# Predictions of a model fitted to DFT for real and hypothetical materials

Compound  Symmetry  Case  Method  IP [eV]
K3ScN6  Cmmm  (021) surface  ML-r²SCAN+U+rVV10  2.25
(110) Ca₂U₂O₇ surface  P1̄, triclinic  -  ML-DFT-r2SCAN  3.67